| Formula | Space group | System | Method | Remark | Result |
|---|---|---|---|---|---|
| amorphous Sb$_{34}$Ge$_{29}$Te$_{29}$Se$_8$ | - | - | ML-r²SCAN with HSE06's shift | a learned potential made the glass; this method failed a lab check | predicted Tauc band gap 0.35 eV |
| trigonal radium indium oxide (Ra$_3$In$_2$O$_6$) | P$\bar{3}$1c | - | ML-r²SCAN | - | bulk modulus B 88 GPa |
| Hf (0001) on top of AlF$_3$ (01$\bar{1}$2) | - | - | ML-r²SCAN+rVV10 with HSE06 band edges | - | n-SBH 2.77 eV |
| rhombohedral tricalcium tungstate | R$\bar{3}$ | $\mathrm{Li_{Ca}}$ defect | ML-r²SCAN with HSE06 band edges | further charges may be stable | (1−/0) defect level above the top of the valence band 1.45 eV |
| amorphous HfO$_2$–TiO$_2$–PbO (67 mol% HfO$_2$, 21 mol% TiO$_2$, 12 mol% PbO) | - | - | ML-r²SCAN with HSE06's shift | a learned potential made the glass; this method failed a lab check | predicted Tauc band gap 4.07 eV |
| tetragonal gallium copper germanide (Ga$_4$CuGe) | P4/mcc | (310)-oriented surface | ML-r²SCAN | - | vacuum work function 4.30 eV |
| ScTaO4 | P-1 | - | ML-r²SCAN | - | electronic dielectric constant 4.72 |
| Al (001) on top of Sc$_2$O$_3$ (110) | - | - | ML-r²SCAN+rVV10 with HSE06 band edges | - | n-SBH 1.49 eV |
| BaZrO3/LaLuO3 on Ba0.5Pb0.5Zr0.5Sn0.5O3(001) | - | - | an ML model of a dielectric-dependent hybrid + spin-orbit coupling | this method failed a lab check | valence band lineup (first layer measured from the second layer) -0.68 eV |
| amorphous Ge40Sb3Ga42Te15 | - | - | ML-r²SCAN+rVV10 | a learned potential made the glass | tensile modulus 68 GPa |
| crystalline Cu$_3$Ni/amorphous ZrO$_2$ gate stack, interfacial oxygen 2 nm⁻² | - | - | ML-r²SCAN | a learned potential made the glass; this method failed a lab check | effective work function (EWF) 4.86 eV |
| tetragonal Ca$_5$HfMgN$_3$Ti | P4/mmm | - | ML-r²SCAN | - | bulk modulus B 61 GPa |